Estimates for ideal, clean interfaces

Cmce LaOS(201) on P63/mmc MoTe2(0001) by surrogate r2SCAN+rVV10 => interface separation energy 0.35 J/m2
Fd-3m SrPd2(111) on C2/m TiO(001) by surrogate r2SCAN+rVV10 => interface separation energy 1.76 J/m2